ML-r²SCAN predicts that amorphous hafnium oxide with a Pt3Ru metal gate, interfacial oxygen 4.5 nm⁻² (remark: a learned potential made the glass; this method failed a lab check) has an EWF of 5.7 eV.
an ML model of the study of a defect (r2SCAN+rVV10, against HSE06's band edges) gives S at an interstitial site (S_i) in Sn2Se5 (tin selenide) in No. 12 (remark: further charges may be stable) a defect formation energy for a midgap Fermi level, minimized over the allowed atomic chemical potentials of 0.9 eV.
ML-r2SCAN+rVV10 gives amorphous Ge12Te82Se6 (remark: a learned potential made the glass) a Young modulus of 19 GPa.
ML-r2SCAN+rVV10 gives platinum(111) in contact with yttrium orthosilicate (001) (X2 oxyorthosilicate structure) (remark: this method failed a lab check) a reversible work per unit area to separate the interface into two free surfaces of 1.1 J/m2.
ML-r²SCAN predicts that the (130) facet of intermetallic MoIrZn in No. 63 has an E_surf of 2.2 J/m2.
ML-r²SCAN predicts that intermetallic Sc2Ca3Mg2 in No. 12 has a shear modulus of 15 GPa.
ML-r2SCAN+rVV10 gives Ba4LaAsSe4 in P42/m a predicted energy band gap of 0.9 eV.
ML-r²SCAN predicts that the interface between Au2Pb and AlGaN2(0001) has a specific interface energy γi of 1.1 J/m2.
ML-r²SCAN predicts that Dy2ScSe3 (dysprosium scandium selenide) in No. 71 has a ħω_p of 5.7 eV.
an ML model of a dielectric-dependent hybrid+SOC predicts that the junction between BaGe0.25Ti0.75O3 and KSb0.5Nb0.5O3 on LaScO3(001) (remark: this method failed a lab check) has a conduction band offset ΔEc (positive if lower in BaTi0.75Ge0.25O3) of 0.5 eV.
ML-r2SCAN+rVV10 predicts that a tantalum(110) (Im-3m)/NaTlO2(10-14) (R-3m) junction (remark: this method failed a lab check) has a work per unit area to separate the interface into two free surfaces of 4.4 J/m2.
ML-r2SCAN+rVV10 predicts that Ga0.53Zr0.47OxNy glass (N/(N+O) = 0.53) (remark: a learned potential made the glass) has an energy of formation from the elements of -1.9 eV per atom.